# Machine-learning estimates for known or invented materials (not calculations)

ML-DFT-r2SCAN gives the interface between crystalline ZnNb and Al₂O₃ (remark: a learned potential made the glass) a rigid work of separation of 2.26 J/m2.
ML-DFT-r2SCAN gives the interface between BaCr and HfO₂ (remark: a learned potential made the glass) a rigid work of separation of 2.43 J/m2.
ML-DFT-r2SCAN predicts that the interface between Ta₃Cr and HfO₂ (remark: a learned potential made the glass) has a rigid work of separation of 3.30 J/m2.
ML-DFT-r2SCAN gives TiSn on amorphous Al2O3 (remark: a learned potential made the glass) a rigid work of separation of 0.88 J/m2.
ML-DFT-r2SCAN gives crystalline HfNbC2 on amorphous Al2O3 (remark: a learned potential made the glass) a rigid work of separation of 1.37 J/m2.
ML-DFT-r2SCAN gives the interface between BaLa and HfO₂, interfacial oxygen 7 nm⁻² (remark: a learned potential made the glass) a rigid work of separation of 3.06 J/m2.
ML-DFT-r2SCAN predicts that the interface between crystalline TaZr and Al₂O₃ (remark: a learned potential made the glass) has a rigid work of separation of 3.73 J/m2.
ML-DFT-r2SCAN predicts that the interface between Nb₃Sn and Al₂O₃ (remark: a learned potential made the glass) has a rigid work of separation of 1.00 J/m2.
ML-DFT-r2SCAN predicts that CoCr on amorphous Al2O3 (remark: a learned potential made the glass) has a rigid work of separation of 1.97 J/m2.
ML-DFT-r2SCAN predicts that the interface between Cu₃Hf and ZrO₂ (remark: a learned potential made the glass) has a rigid work of separation of 2.49 J/m2.
ML-DFT-r2SCAN gives the interface between Co₃Ru and ZrO₂ (remark: a learned potential made the glass) a rigid work of separation of 2.03 J/m2.
ML-DFT-r2SCAN predicts that Ba3Ir on amorphous SiO2 (remark: a learned potential made the glass) has a rigid work of separation of 2.34 J/m2.
ML-DFT-r2SCAN predicts that the interface between crystalline NiOs and Al₂O₃, interfacial oxygen 7 nm⁻² (remark: a learned potential made the glass) has a rigid work of separation of 1.45 J/m2.
ML-DFT-r2SCAN gives Mo3Ga on amorphous SiO2 (remark: a learned potential made the glass) a rigid work of separation of 0.64 J/m2.
ML-DFT-r2SCAN predicts that the interface between LaIr and ZrO₂ (remark: a learned potential made the glass) has a rigid work of separation of 3.12 J/m2.
ML-DFT-r2SCAN gives crystalline Pd on amorphous Al2O3 (remark: a learned potential made the glass) a rigid work of separation of 0.98 J/m2.
ML-DFT-r2SCAN gives the interface between crystalline NbZrN₂ and HfO₂, interfacial oxygen 7 nm⁻² (remark: a learned potential made the glass) a rigid work of separation of 4.44 J/m2.
ML-DFT-r2SCAN predicts that the interface between crystalline RuN and ZrO₂, interfacial oxygen 2 nm⁻² (remark: a learned potential made the glass) has a rigid work of separation of 2.70 J/m2.
ML-DFT-r2SCAN predicts that the interface between crystalline Hf₃OsN₄ and HfO₂ (remark: a learned potential made the glass) has a rigid work of separation of 1.80 J/m2.
ML-DFT-r2SCAN predicts that the interface between FeW and HfO₂ (remark: a learned potential made the glass) has a rigid work of separation of 2.93 J/m2.
ML-DFT-r2SCAN gives the interface between crystalline W₃Al and Al₂O₃, interfacial oxygen 7 nm⁻² (remark: a learned potential made the glass) a rigid work of separation of 1.85 J/m2.
ML-DFT-r2SCAN predicts that Re3Al on amorphous HfO2 (remark: a learned potential made the glass) has a rigid work of separation of 2.63 J/m2.
ML-DFT-r2SCAN gives the interface between Hf₃W and SiO₂ (remark: a learned potential made the glass) a rigid work of separation of 3.27 J/m2.
ML-DFT-r2SCAN predicts that the interface between V₃Sb and ZrO₂ (remark: a learned potential made the glass) has a rigid work of separation of 1.22 J/m2.